- Ca2SeCl2 (R-3m, #166): ML-r2SCAN+rVV10 hole effective mass 1.52 m₀
- Ga2BaGe2O8 (P21/c, #14): ML-r²SCAN hole effective mass 18.8 m₀
- GeW2O7 (Pa-3, #205): ML-r²SCAN hole effective mass 3.8 m₀
- Y4C3 (P2221, #17): ML-r2SCAN, averaged at 300 K, over all directions direction-averaged hole mass 0.70 m₀
- Ti5Sr4K2O14Cl2 (Fmm2, #42): ML-r2SCAN+rVV10 hole effective mass 2.15 m₀
- Ag2SnTe3 (Cmc21): ML-r2SCAN+rVV10 hole effective mass 0.60 m₀
- V3TaO10 (Pc, #7): ML-r2SCAN+U hole effective mass 3.9 m₀
- Bi4NiCdN6O6 (Pnnm, #58): ML-r2SCAN+U hole effective mass 1.73 m₀
- Sr4Te3WO16 (I41/a, #88), carriers: holes: ML-HSE06 with spin-orbit coupling where it matters, averaged at 300 K, over all directions average hole effective mass (HSE06) 9.6 m₀
- TbH14N19O7 (P21/m, #11): ML-r2SCAN+rVV10 hole effective mass 10.5 m₀
- Cu4Zn3BeGe2O10 (P21/m, #11): ML-r2SCAN+rVV10 hole effective mass 3.5 m₀
- ZnBa2GeF10 (P21/c, #14): ML-r2SCAN+U hole effective mass 10.8 m₀